These calculated values have been blurred a little, so none is exact

θ-Al2O3 (space group #12), In diffusing interstitially, 1+ charge state
functional: approximate r2SCAN
migration energy barrier along the [0 1 0] direction: 0.87 eV

monoclinic HfO2, pair made of a Sr substitutional on Hf and H at an interstitial site
functional: approximate HSE06
remark: the host may rearrange around Sr_Hf(0)
Eb (energy released on pairing) for neutral defects: 5.25 eV